## Ag2GeTeS2 in Cmc21
ML-HSE06 results
predicted band gap: 1.41 eV

## Pb<sub>2</sub>(SeO<sub>4</sub>)F<sub>2</sub> in C2/c, #15
ML-r2SCAN+rVV10 results
formation energy: -1.62 eV per atom